Note: every value here is a machine-learned estimate of the named method's result; none was calculated or measured. Some random noise has been added.

Our ML-r2SCAN estimate of the best-site segregation energy for Ga on the Si sublattice located at the Si(111)/ScPt boundary (remark: an idealized interface) is about -1.1 eV.
Note on one N atom in an interstitial position in the first coordination shell of the Cd_Ge substitutional defect in germanium: defect-pair binding energy (all species neutral, positive for attraction) with ML-HSE06 is 1.33 eV.
According to ML-r2SCAN, the segregation energy per atom (most stable interface position minus a position inside the semiconductor) for the Mo interstitial sitting between the TaSi2 film and the Ge(111) surface (remark: an idealized interface) equals -3.0 eV.
ML-r2SCAN energy of segregation (dopant at the optimal interface site minus dopant in the semiconductor) for an interface between Hf5Ge3 (Mn5Si3 type) and Si(111) containing an extra Mo atom between lattice sites (remark: an idealized interface): -3.02 eV.
At the ML-r2SCAN level, the segregation energy (minimum dopant energy over interface sites minus its energy within the semiconductor) for the Ru_i defect where YGe meets SiGe(001) (remark: an idealized interface) is -2.65 eV.
Property: neutral complex binding energy; system: the nearest-neighbour pair of an extra Zr atom between lattice sites and the N_O substitutional defect in Ga2O3 (C2/m); ML-HSE06 value: 3.95 eV.
For the segregation energy per dopant atom for N occupying one Si site at the Zr2Si/SiGe(110) interface (remark: an idealized interface), the ML-r2SCAN value is -3.0 eV.
Using ML-HSE06, we find that the association energy (energy released on pairing, with all species neutral) for ZnS in which the S vacancy has captured the Fe interstitial is 2.17 eV.
With the ML-HSE06 functional, the interstitial-to-cluster binding energy for the As4V cluster in Si (Fd-3m) after capturing a single Pt interstitial (remark: all defects neutral) works out to 2.3 eV.
